Crystal & Symmetry & Method & Reflectance (λ = 450 nm) [%] \\
\hline
Al₂Rh₈Nb & C2/m & ML-r²SCAN & 65.4 \\
Zn₆TiSi & P4/mmm & ML-r²SCAN & 59.1 \\
SnIr₃Ta₃ & R3̄m & ML-r²SCAN & 52.2 \\
IrRhHf₂P₂ & Pmc2₁ & ML-r²SCAN & 47.0 \\
Zr₃Sc₂MgN₆ & C2/m & ML-r²SCAN & 16.4 \\
PtCu₃La₂Ba₂ & C2/m & ML-r2SCAN+rVV10 & 39.8 \\
Fe₁₂Ga₂GeAs₃ & Fm3̄m & ML-r²SCAN & 50.3 \\
Sr2Pd3Bi & R-3m & ML-r²SCAN & 46.7 \\
RuIrFePt & P4mm & ML-r²SCAN & 70.1 \\
Ag₅MgCa & I4̄m2 & ML-r²SCAN & 70.5 \\
HfZrTiNb & P4mm & ML-r²SCAN & 50.3 \\
Cu₇V₆Mg & C2/m & ML-r²SCAN & 56.5 \\
Ir2Ru2In & P4/mbm & ML-r²SCAN & 66.2 \\
NbIr₅P₂ & I4/mcm & ML-r²SCAN & 55.4 \\
In₃Nb₁₂Si & Pmmm & ML-r²SCAN & 55.2 \\
Pt₆RuPd₃IrZn₂₃ & Pm & ML-r²SCAN & 52.4 \\